Estimates from a network trained on simulations (not first-principles results):

Q: What does ML-r2SCAN meta-GGA give for monoclinic CePbSr4O8 in P2/m?
A: The predicted band gap is 2.28 eV.

Q: What does ML-HSE06 + spin-orbit coupling give for the interface of In0.1875Al0.8125As0.75P0.25 with In0.8125Ga0.1875P, pseudomorphic on GaAs(001) (remark: this method failed a lab check)?
A: The electron barrier from the first layer into the second is -0.24 eV.